These calculated values have been blurred a little, so none is exact

Q: What does approximate r2SCAN give for Ni migration by the vacancy mechanism in ZnTe (F-43m) (zinc-blende, on Zn's site, paired with a vacancy of Zn, charge -2, unpaired electrons: 2)?
A: The three-dimensional migration energy is 1.11 eV.

Q: What does approximate HSE06 give for a Cl–Cl defect pair (Cl_O–Cl_O) in cuprite (Cu₂O)?
A: The binding energy of the complex (isolated defects minus complex) for EF at midgap is 1.05 eV.

Q: What does approximate HSE06 give for a Li–Mg defect pair (Liᵢ–Mg_Ga) in AsGa?
A: The binding energy of the complex (isolated defects minus complex) for EF at the VBM is 0.5 eV.

Task: estimate the approximate HSE06 result for an O–Mg defect pair (O_C–Mg_C) in diamond (C).
Answer: binding energy of the complex (isolated defects minus complex) for (Mg_C–O_C)⁺ from Mg_C⁰ + O_C⁺ 5.04 eV

Task: estimate the approximate HSE06 result for a Mg–Ge defect pair (Mg_Ga–Ge_Ga) in beta-Ga₂O₃.
Answer: binding energy of the complex (isolated defects minus complex) for Fermi level at the host's own trapped hole's level 0.27 eV

Q: What does approximate HSE06 give for Si on Hf's site next to a vacancy of Hf in HfSiO4 (I41/amd) (remark: the host may rearrange around Si_Hf–v_Hf(+3); the host may rearrange around v_Hf(+2))?
A: The binding energy of the complex (isolated defects minus complex) for (Si_Hf–Vac_Hf)³⁺ from Si_Hf⁺ + Vac_Hf²⁺ is 1.64 eV.

Q: What does approximate HSE06 give for a vacancy–S defect pair (Vac_N–S_N) in AlN?
A: The transition level ε(2+/+) measured from the VBM is 3.24 eV.

Task: estimate the approximate HSE06 result for an Y–Sr defect pair (Y_La–Sr_La) in hexagonal La₂O₃ (remark: the host may rearrange around Sr_La–Y_La(+1)).
Answer: binding energy of the complex (isolated defects minus complex) for (Sr_La–Y_La)⁺ from Sr_La⁰ + Y_La⁺ 0.82 eV

Task: estimate the approximate HSE06 result for a Zn–Ga defect pair (Zn_Sn–Ga_Sn) in cassiterite (O₂Sn) (remark: the host may rearrange around Ga_Sn–Zn_Sn(0)).
Answer: binding energy of the complex (isolated defects minus complex) for (Ga_Sn–Zn_Sn)⁰ from Ga_Sn⁰ + Zn_Sn⁰ 1.21 eV

Q: What does approximate HSE06 give for a C–As defect pair (C_As–As_B) in cubic AsB (#216) (remark: As_B–C_As can rearrange into a lower defect)?
A: The binding energy of the complex (isolated defects minus complex) for (As_B–C_As)⁻ from As_B⁰ + C_As⁻ is 1.25 eV.

Q: What does approximate HSE06 give for F on O's site next to interstitial H in alpha-SnO (P4/nmm)?
A: The binding energy of the complex (isolated defects minus complex) for neutral pair from neutral constituents is 0.77 eV.

Task: estimate the approximate r2SCAN result for P migration by the interstitial mechanism in HfO2 (P21/c) (monoclinic, charge -1).
Answer: ΔEm for migration in the (1 0 0) plane 2.15 eV

Task: estimate the approximate r2SCAN result for La interstitial migration in rutile GeO₂ (charge state +3) (remark: r2SCAN's barrier changed by -0.31 eV from the smaller supercell to the larger, so it may not be converged in the cell's size; In r2SCAN a form with the displaced host atom further from the guest, or the host further rearranged, lies up to 0.1 eV below the lowest compact form).
Answer: three-dimensional migration energy 1.93 eV

Q: What does approximate HSE06 give for As interstitial migration in corundum Al₂O₃ (charge state +5) (remark: r2SCAN's barrier changed by +0.56 eV from the smaller supercell to the larger, so it may not be converged in the cell's size)?
A: The three-dimensional migration energy is 4.2 eV.

Task: estimate the approximate r2SCAN result for Ru interstitial migration in orthorhombic F₃Y (charge state +1, unpaired electrons: 1).
Answer: Em along [0 1 0] 1.29 eV

Q: What does approximate HSE06 give for Zn on In's site next to a vacancy of O in bixbyite In2O3 (Ia-3) (remark: the host may rearrange around Zn_In(+1))?
A: The binding energy of the complex (isolated defects minus complex) for Fermi level at the host's own trapped hole's level is 0.23 eV.